C9H8CuN4O3 (P-1)
functional: ML-r2SCAN+rVV10 shifted to the HSE06 gap
refractive index at a wavelength of 589 nm: 1.8

Dy3Hf2O6Cl5 (C2/c)
functional: ML-r2SCAN shifted to the HSE06 gap
refractive index at a wavelength of 589 nm: 1.9

BaCaLa3Tl3S11 (P21/m)
functional: ML-r2SCAN shifted to the HSE06 gap
refractive index at a wavelength of 589 nm: 2.9

LiTi4Al6VO20 (Cm)
functional: ML-r2SCAN shifted to the HSE06 gap
refractive index at a wavelength of 589 nm: 2.0

Na5Ni4MnO10 (P-1)
functional: ML-r2SCAN+U shifted to the HSE06 gap
refractive index at a wavelength of 589 nm: 2.5

AgMgPO4 (P-1)
functional: ML-r2SCAN shifted to the HSE06 gap
refractive index at a wavelength of 589 nm: 1.7

Rb4CaB2N4 (C2/c)
functional: ML-r2SCAN shifted to the HSE06 gap
refractive index at a wavelength of 589 nm: 1.9

PdC5N2H5Br (P-1)
functional: ML-r2SCAN+rVV10 shifted to the HSE06 gap
refractive index at a wavelength of 589 nm: 2.0